InSb–Al0.1875In0.8125Sb heterointerface (substrate: In0.8125Al0.1875Sb(001)) | ML-HSE06 with spin–orbit coupling (remark: this method failed a lab check) | CBO (In0.8125Al0.1875Sb − InSb): 0.2 eV
CuGe2 (space group #63), (001)-oriented surface | ML-r²SCAN+rVV10 | workfunction: 4.6 eV
CaY2Si3O10 (space group #2) | ML-HSE06 | ε_∞: 2.9
Rb2GaAlS4 (space group #121), (110)-oriented surface | ML-r²SCAN+rVV10 | surface energy σ: 0.4 J m-2
Ba0.5Sr0.5Zr0.5Sn0.5O3–Ba0.5Pb0.5Zr0.5Hf0.5O3 heterointerface (substrate: Ba0.5Pb0.5Ge0.5W0.5O3(001)) | an ML model of a dielectric-dependent hybrid with spin–orbit coupling (remark: this method failed a lab check) | VBO (Ba0.5Sr0.5Zr0.5Sn0.5O3 − Ba0.5Pb0.5Zr0.5Hf0.5O3): -1.1 eV
PtSe2 (space group #166), interstitial platinum | ML-r²SCAN+rVV10 with HSE06 band edges (remark: further charges may be stable) | E(-1/0) - E_VBM: 0.8 eV
K2MgGaNb4 (space group #19) | ML-r²SCAN+rVV10 | formation enthalpy: 0.1 eV atom⁻¹
amorphous Ge29As5Sb14Se33S19 (at.%) | an ML model of a learned potential | mass density ρ_m: 4.4 g/cm³